According to ML-r2SCAN meta-GGA, the (011) face of orthorhombic KZn2BO3Cl2 [Pnma] has a VBM depth below vacuum of 6.45 eV. At the ML-r2SCAN meta-GGA level, the (001) face of monoclinic K2Li2PaS4 (potassium lithium protactinium sulfide) [C2/m] shows a VBM depth below vacuum of 1.40 eV. According to ML-r²SCAN+U, the (111) surface of Rb2KFeCl6 [Fm-3m] has a VBM depth below vacuum of 5.75 eV. At the ML-r²SCAN+rVV10 level, the (010) face of orthorhombic ordered CdSi0.5Ge0.5N2 [Pmn2_1] shows a VBM depth below vacuum of 4.57 eV.